| compound | space group | method | result |
|---|---|---|---|
| hexagonal CuSnY | No. 194 | ML-r2SCAN | Fermi velocity v_F (rms) 5.11 ×10⁵ m/s |
| Ti4Ta2Si3C3 | C2/c | ML-r2SCAN | R(633 nm) 48.0 % |